A fitted model's guesses (not simulated directly)

[ML-HSE] Ti18.1Ge17.4O51.6N12.9 glass (remark: a learned potential made the glass): estimated energy gap including band tails = 3.3 eV
[ML-HSE06 with spin–orbit coupling] interface of InGaAs (In content 18.75%) with SiGe (Ge content 28.125%), (001) orientation, at the in-plane lattice constant of GaAs (remark: this method failed a lab check): valence band step from the second layer to the first layer = 0.0 eV
[ML-r²SCAN] intermetallic Cu3NiAg2Pd2 (P1): estimated E_gap = 0.0 eV
[ML-r²SCAN] KYSe2 (R-3m), (10-14) surface: VBM depth below vacuum = 4.9 eV
[an ML model of a learned potential] Mg20.2Si14Sc9.6O43.3N12.9 glass: density ρ = 3.1 g/cc
[ML-r2SCAN with HSE06 band edges] GeMg2P4Sn (I-4), point defect Va_P (remark: further charges may be stable): (0/+1) level relative to the valence band maximum = 0.9 eV
[ML-r²SCAN] Si31.4Mg8.9O35.8N23.9 glass (remark: a learned potential made the glass): low-frequency dielectric constant = 7.2
[ML-r2SCAN+rVV10] Y10Ta5Ge12Se42 (Cmmm): compression modulus = 39 GPa